Machine-learning estimates, not calculations

formula	symmetry	case	method	remark	result
gallium nitride (GaN)	-	interstitial Co atom paired with an interstitial Co atom	estimated HSE06	-	E_b (neutral pair from neutral constituents, > 0 is attractive) 0.12 eV
4H-silicon carbide	P63mc, hexagonal	Ti-for-Si substitution paired with a Ti-for-Si substitution	surrogate HSE06	shallow levels aren't counted	ε(0/1-) − E_v 2.85 eV
IGZO (InGaZnO4)	P2/m, monoclinic	Zn vacancy defect paired with a S-for-O substitution, ordered mixed crystal	ML-HSE06	shallow levels aren't counted	ε(0/2-) − E_v 2.27 eV
polar orthorhombic hafnium oxide	Pca21, orthorhombic	interstitial N atom paired with a Fe-for-Hf substitution	ML-HSE06	shallow levels aren't counted	ε(0/1-) − E_v 2.7 eV
aluminum nitride (AlN)	-	native Al interstitial paired with an As-for-Al substitution	estimated HSE06	-	E_b ((As_Al–Al_i)^{1-} formed from As_Al^{2-} + Al_i^{1+}, > 0 is attractive) 3.9 eV
hexagonal boron nitride	-	Hf-for-B substitution paired with a Ca-for-B substitution	ML-HSE06	-	E_b ((Ca_B–Hf_B)^{0} formed from Ca_B^{1-} + Hf_B^{1+}, > 0 is attractive) 1.6 eV
β-Si3N4	P63/m	B on Si's site next to S on N's site	ML-predicted HSE06	-	E_b (neutral pair from neutral constituents, > 0 is attractive) 5.66 eV
Si2N2O	Cmc21	Be on Si's site next to Ga on Si's site	surrogate HSE06	-	E_b (neutral pair from neutral constituents, > 0 is attractive) 0.88 eV
bixbyite yttrium oxide	-	Vac_O-mediated P_O diffusion, charge state -1	surrogate HSE06	-	migration barrier 3.01 eV
zinc oxide (ZnO)	-	Zn vacancy defect paired with a Be-for-Zn substitution	ML-predicted HSE06	shallow levels aren't counted	ε(1-/2-) − E_v 1.38 eV
hexagonal lanthanum oxide	P-3m1, trigonal	N-for-O substitution paired with a C-for-La substitution	estimated HSE06	-	E_b ((C_La–N_O)^{3+} formed from C_La^{1+} + N_O^{2+}, > 0 is attractive) 1.55 eV
zinc telluride (ZnTe)	-	Zr hopping between interstitial positions, charge state 0	ML-predicted r2SCAN	-	migration barrier 1.26 eV